These notes report only estimates from a machine-learned model of what the named methods would give, not calculations or measurements. Some random noise has been added.

As for a Zn–Cu defect pair (Zn(i)–Cu(i)) in alpha-Al2O3, the pair binding energy for neutral defects (positive if bound) with ML-predicted HSE06 comes out at -0.2 eV.
At the ML-predicted HSE06 level, the Eb (positive means attraction) for neutral defects for a pair made of Ta in an interstitial position and As substituting for N (Ta_i–As_N) in β-trisilicon tetranitride is 0.5 eV.
The value we adopt for the ML-predicted HSE06 binding energy for neutral pair from neutral constituents (positive means attraction) of the titanium interstitial paired with the chromium interstitial in zinc-blende GaSb (#216) is 2.1 eV.
With exchange and correlation described by ML-predicted HSE06, the binding energy E$_b$ for neutral defects (isolated defects minus complex) for a nearest-neighbor $\mathrm{Cl_{O}}$–$\mathrm{Ge_{Zr}}$ pair in monoclinic ZrO$_2$ is 1.4 eV.
In ML-predicted HSE06, the association energy (positive if bound) for neutral pair from neutral constituents associated with the (Ni_{i}–H_{i}) defect complex in zinc-blende InP is 1.05 eV.
With ML-predicted HSE06, the association energy (> 0 is attractive) for neutral defects for N_As–Pt_i in CuAu-I ordered In0.5Ga0.5As (alloy in an ordered configuration) is 1.1 eV.
When the Sb_O–Naᵢ center in rutile SnO₂ is treated with ML-predicted HSE06, the binding energy (isolated defects minus complex) for neutral pair from neutral constituents is about 0.1 eV.
For a system consisting of H on S's site next to interstitial Mn in 2H-WS2 (P63/mmc), the ML-predicted HSE06 E_b (positive = bound) for neutral defects is 0.8 eV.
Question: For Cu on Si's site next to O on C's site in 4H-SiC (P63mc), what is the pairing energy for neutral pair from neutral constituents (positive if bound) in ML-predicted HSE06? Answer: about 4.0 eV.
For the complex binding energy (neutral defects, positive means attraction) of a nearest-neighbor Sb_P–Fe_In pair in zinc blende indium monophosphide, ML-predicted HSE06 yields 0.4 eV.
In this work, the binding energy Eb for neutral defects (energy released on pairing) for the V_O–Mn_Sn complex in rutile tin dioxide (P4_2/mnm) at the ML-predicted HSE06 level is about 2.33 eV.
Turning to interstitial Fe next to interstitial Pt in zinc-blende CdTe (F-43m), the ML-predicted HSE06 pairing energy (energy released on pairing) for neutral pair from neutral constituents amounts to 1.6 eV.
If ML-predicted HSE06 is used for Au_Y–Pt_Y in C-type Y2O3, the resulting binding energy E_b (energy cost of separating the pair) for neutral pair from neutral constituents is -0.11 eV.
Within ML-predicted HSE06, the binding energy of the complex (positive means attraction) for neutral pair from neutral constituents for a defect pair of a Se-for-S substitution and vanadium at an interstitial site in zinc-blende ZnS (F-43m, no. 216) comes to 0.8 eV.
We consider La_{Hf}–Re_{Hf} in monoclinic hafnium oxide, for which the ML-predicted HSE06 E_bind (positive if bound) for neutral pair from neutral constituents is 1.8 eV.
